Learned estimates of DFT results for possibly hypothetical materials (not first-principles results)

| formula | symmetry | system | method | remark | result |
|---|---|---|---|---|---|
| single-layer PtSe2/PdTe2 | - | - | ML-r²SCAN+rVV10 with HSE06 band edges | this method failed a lab check | electron barrier 0.75 eV |
| AgCl (100) [Fm-3m]/CdZnTe2 (112) [P-4m2] [zincblende (110)] heterostructure, fit 3 | - | - | ML-r²SCAN+rVV10 with HSE06 band edges | - | valence offset (film less substrate) -1.01 eV |
| YIn on O-terminated diamond(001) | - | - | ML-r2SCAN | - | interface energy -6.30 J/m² |
| single-layer BiOBr/TaN (110) | - | - | ML-r²SCAN+rVV10 with HSE06 band edges | this method failed a lab check | electron barrier -0.52 eV |
| Sc3SbTe6 | P21/m | (10-1) surface, from the bulk band edges | ML-r²SCAN+rVV10 | - | ionization potential 5.01 eV |
| MnNb2Pd2Pt3Rh5 | R32 | - | ML-r²SCAN+rVV10 | - | formation energy -0.45 eV/atom |
| Sc14Si3Te11 | C2/m, no. 12 | - | ML-r²SCAN+D4 | - | estimated band gap 0.00 eV |
| CaY3TlH2O8 | P-1 | - | ML-HSE06, on the structure from r²SCAN+rVV10 | - | electronic permittivity in HSE06 3.76 |